# Predictions of a model fitted to DFT for materials that may not exist (not calculations)

| crystal | functional | remark | n-type barrier height [eV] |
|---|---|---|---|
| Tm(0001) (P6₃/mmc)/Dy₂O₃(110) (Ia-3) interface | ML-r2SCAN+rVV10 with HSE06 band edges | this method failed a lab check; 4f levels left out | 0.84 |
| Cmcm Pd3Te2(010) on P42/nmc HfO2(100), fit 3 | ML-r2SCAN+rVV10 with HSE06 band edges | this method failed a lab check | 3.09 |
| ZrSi₂(010) (Cmcm)/Ca₃SnO(010) (Pnma) interface | ML-r2SCAN+rVV10 with HSE06 band edges | this method failed a lab check | 0.83 |
| Mo₃Ge(100) (Pm-3n)/Si₃N₄(10-10) (P31c) interface | ML-r2SCAN+rVV10 with HSE06 band edges | this method failed a lab check | 3.82 |
| Pm-3n W(100) on Fm-3m ZrO2(110), fit 2 | ML-r2SCAN+rVV10 with HSE06 band edges | this method failed a lab check | 1.07 |
| IrO₂(110) (P4₂/mnm)/BeSiN₂(100) (Pna2₁) interface | ML-r2SCAN+rVV10 with HSE06 band edges | this method failed a lab check | 4.55 |
| Ag₃Sn(001) (Pmmn)/BiScO₃(010) (Cc) interface | ML-r2SCAN+rVV10 with HSE06 band edges | this method failed a lab check | 0.77 |
| Nb₄N₅(001) (I4/m)/SrO(100) (Fm-3m) interface | ML-r2SCAN+rVV10 with HSE06 band edges | this method failed a lab check | 1.04 |
| Pm-3n Nb3Au(110) on Pmc21 AlGaN2(100) [wurtzite (11-20)] | ML-r2SCAN+rVV10 with HSE06 band edges | this method failed a lab check | 1.76 |
| Co₂Si(001) (Pnma)/K₂PtCl₄(100) (P4/mmm) interface | ML-r2SCAN+rVV10 with HSE06 band edges | this method failed a lab check | 1.22 |
| Ta₂C(10-10) (P-3m1)/TaON(100) (P2₁/c) interface | ML-r2SCAN+rVV10 with HSE06 band edges | this method failed a lab check | 0.38 |
| NiB(110) (Cmcm)/SrTiO₃(100) (Pm-3m) interface | ML-r2SCAN+rVV10 with HSE06 band edges | this method failed a lab check | 0.45 |
| ScPd₃(100) (Pm-3m)/Ba₂ZrO₄(001) (I4/mmm) interface | ML-r2SCAN+rVV10 with HSE06 band edges | this method failed a lab check | 0.61 |
| Pt₂Si₃(0001) (P6₃/mmc)/SiGe(110) (F-43m) interface | ML-r2SCAN+rVV10 with HSE06 band edges | this method failed a lab check | 0.96 |
| NiSi(001) (Pnma)/YF₃(111) (Pnma) interface | ML-r2SCAN+rVV10 with HSE06 band edges | this method failed a lab check | 3.35 |
| P21/m ZrTe3(10-1) on Pnma YScO3(001) | ML-r2SCAN+rVV10 with HSE06 band edges | this method failed a lab check | 3.83 |
| Fe(110) (Im-3m)/SrTiO₃(100) (Pm-3m) interface | ML-r2SCAN+rVV10 with HSE06 band edges | this method failed a lab check | 0.37 |
| MoSi₂(101) (I4/mmm)/CaAl₄O₇(100) (C2/c) interface | ML-r2SCAN+rVV10 with HSE06 band edges | this method failed a lab check | 2.14 |
| Fm-3m Cu(100) on Pa-3 FeS2(100) | ML-r2SCAN+rVV10 with HSE06 band edges | this method failed a lab check | 0.43 |
| AuZn(100) (Pm-3m)/BaSnO₃(100) (Pm-3m) interface | ML-r2SCAN+rVV10 with HSE06 band edges | this method failed a lab check | -0.42 |
| Hf₂S(10-10) (P6₃/mmc)/RbF(100) (Fm-3m) interface | ML-r2SCAN+rVV10 with HSE06 band edges | this method failed a lab check | 1.85 |
| Pm-3m LuMg(100) on 6H SiC(10-10) | ML-r2SCAN+rVV10 with HSE06 band edges | this method failed a lab check | 1.42 |
| Cr₂AlC(0001) (P6₃/mmc)/AlN(11-20) (P6₃mc) interface, coincidence cell 2 | ML-r2SCAN+rVV10 with HSE06 band edges | this method failed a lab check | 2.60 |
| HoTe(100) (Fm-3m)/MoSe₂(0001) (P6₃/mmc) interface | ML-r2SCAN+rVV10 with HSE06 band edges | this method failed a lab check; 4f levels left out | 0.38 |
| Pm-3m Sc3InN(100) on C2/c Y2MoO6(100) | ML-r2SCAN+rVV10 with HSE06 band edges | this method failed a lab check | 0.37 |
| Ta(110) (Im-3m)/GeO₂(100) (P4₂/mnm) interface | ML-r2SCAN+rVV10 with HSE06 band edges | this method failed a lab check | -0.16 |
| Pm-3m LiTl(110) on Fm-3m AgBr(111) | ML-r2SCAN+rVV10 with HSE06 band edges | this method failed a lab check | 0.37 |
| Au(110) (Fm-3m)/Ga₇Te₁₀(01-12) (R32) interface | ML-r2SCAN+rVV10 with HSE06 band edges | this method failed a lab check | 0.88 |
| Cu(100) (Fm-3m)/ZrO₂(11-1) (P2₁/c) interface | ML-r2SCAN+rVV10 with HSE06 band edges | this method failed a lab check | 1.31 |
| P-3m1 SiTe2(0001) on Fd-3m C(111) | ML-r2SCAN+rVV10 with HSE06 band edges | this method failed a lab check | 3.76 |
| MoSi₂(001) (I4/mmm)/SrZn₂As₂(0001) (P-3m1) interface | ML-r2SCAN+rVV10 with HSE06 band edges | this method failed a lab check | 0.60 |
| Al(110) (Fm-3m)/InGaN₂(010) (Pmc2₁) [wurtzite (10-10)] interface | ML-r2SCAN+rVV10 with HSE06 band edges | this method failed a lab check | -0.14 |